Surrogate-model predictions for materials that may not exist (not calculations)

Formula & Functional & Remark & Schottky barrier to the conduction band [eV] \\
\hline
vanadium ditelluride contact to 1L phosphorene & ML-r²SCAN+rVV10 with HSE06 band edges & this method failed a lab check & 0.96 \\